# Learned estimates of DFT results for real and hypothetical materials

With ML-RPBE, we obtain for Ba4RhCu (101) (space group P2/m) an adsorption energy of O by RPBE of -1.85 eV. Calculations on the (10-2) surface of Sc2CoNiRuSi (space group P21/m) with ML-RPBE yield an adsorption energy of N by RPBE of -1.20 eV. Calculations on Hf5GeSb2 (001) (space group I4/mcm) with an ML model of the study of adsorption in HSE06+D4 (starting from r2SCAN's structures) yield an adsorption energy of N by HSE06+D4 of -3.43 eV. Calculations on the (102) surface of ZnIn2S4 (space group I-42m) with an ML model of the study of adsorption in HSE06 (starting from r2SCAN's structures) yield an adsorption energy of Cl by HSE06 of 0.33 eV. With ML-RPBE, we obtain for Ti4AuC2S (11-20) (space group P-6m2) an adsorption energy of O by RPBE of -2.30 eV. With an ML model of the study of adsorption in HSE06 (starting from r2SCAN's structures), we obtain for MgPdO3 (10-14) (space group R-3) an adsorption energy of H2O by HSE06 of -1.39 eV. Calculations on YBiTe3 (01-15) (space group R3m) with ML-RPBE yield an adsorption energy of C by RPBE of 4.22 eV. With ML-BEEF-vdW, on RPBE's structures, we obtain for tantalum hemicarbide (0001) (space group P-3m1) an adsorption energy of O by BEEF-vdW of -2.57 eV. Calculations on ScPd2Ag (211) (space group Fm-3m) with ML-r2SCAN yield an adsorption energy of C by r2SCAN of 2.83 eV. Calculations on the (311) surface of Ni8Cu2Sb (space group C2/m) with ML-RPBE yield an adsorption energy of CO by RPBE of -1.75 eV. Calculations on Ta4NiAl (001) (space group P4/nbm) with an ML model of the study of adsorption in HSE06 (starting from r2SCAN's structures) yield an adsorption energy of N by HSE06 of -3.00 eV. With ML-RPBE, we obtain for Hf3SnC2 (10-10) (space group P6_3/mmc) an adsorption energy of H by RPBE of -0.18 eV.